Estimates from a network trained on simulations for known or invented materials (not simulated directly)

| Compound | Theory | Remark | Estimated Tauc gap [eV] |
|---|---|---|---|
| amorphous CaO–TiO2 (56 mol% CaO, 44 mol% TiO2) | ML-r2SCAN with HSE06's shift | a learned potential made the glass; this method failed a lab check | 4.69 |